Machine-learning estimates, not calculations

Calculations on the fcc Au(100)/1T-PdTe₂(0001) interface with ML-estimated r2SCAN+rVV10 yield a work of separation W_sep of 1.45 J/m2.
With ML-estimated r2SCAN+rVV10, we obtain for the rutile IrO₂(101)/cubic RbCaF₃(100) interface (remark: this method failed a lab check: work of separation) a work of separation W_sep of 1.2 J/m2.